Compound & Space group & Functional & Remark & Result \\
\hline
amorphous calcium silicon yttrium oxynitride (Si/(Ca+Si+Y) = 0.45, Y/(Ca+Si+Y) = 0.06, N/(N+O) = 0.47) & - & ML-r2SCAN with HSE06's shift & a learned potential made the glass; this method failed a lab check & predicted E_g (Tauc) 4.3 eV \\
monoclinic Zr2Rb5F13 & C2/m & ML-r2SCAN, quasi-harmonic to first order & - & mean linear thermal expansion coefficient at room temperature from r2SCAN 26 ×10⁻⁶ K⁻¹ \\